Estimates for ideal, clean interfaces

When pyrochlore Bi2Ir2O7(100) grown on cubic HfRu(100) is calculated with estimated r2SCAN+rVV10, the work of separation (WoS) is 5.54 J m⁻².

We ran estimated r2SCAN+rVV10 on pyrite-type PdAs2(111) grown on trigonal Ni2In3(0001) and found that its work of separation (WoS) is 2.31 J m⁻².